Read every value below as a machine-learned estimate of what the stated method would give, not as a calculation or measurement. Some random noise has been added.

Entry for an interface holding F at 12.7 atoms per nm² between Al3Sc(111) and WSi-ended W5Si3-type W5Si3(110) (remark: not checked against measurements): ML-predicted r2SCAN relaxed work of separation (impurity left on the energetically preferred surface) = about 0.7 J/m².
ML-predicted HSE06 puts the neutral binding energy (referenced to the two isolated neutral defects, positive if pairing is favoured) for a pair of adjacent defects in SiGe, ordered as zinc blende (the real alloy is random) comprising In substituting for Si and an empty Si lattice site at 1.5 eV.
For the neutral-interstitial binding energy for interstitial W attached to the In4V complex in Si, the ML-predicted HSE06 value is 1.6 eV.
System: the nearest-neighbour pair of a single Sb atom replacing Ge and substitutional N on the Ge site in SiGe (F-43m); functional: ML-predicted HSE06; neutral complex binding energy: 0.91 eV.
Evaluating the work of adhesion (energy per area to part the interface into relaxed surfaces, leaving the impurity where the energy is lower) for Ta(110)/rock salt-type BaO(110) with Mg at a dose of 1.0e15 cm^-2 between film and substrate (remark: this method failed a lab check: a work of adhesion's change between two substrates) with ML-predicted r2SCAN+rVV10 gives 1.36 J/m2.
With exchange and correlation described by ML-predicted r2SCAN, the relaxed separation work for the Sn(100)/rhombohedral MoB2-type MoB2(10-14) interface after the addition of 4.3 Al atoms per square nanometre (remark: not checked against measurements) is about 0.9 J/m².
The ML-predicted r2SCAN prediction for the relaxed work of separation of CrB-type YSi(010) covered first with B at a coverage of 1/4 ML and then with Mg(0001) (remark: not checked against measurements) is about 1.67 J/m².
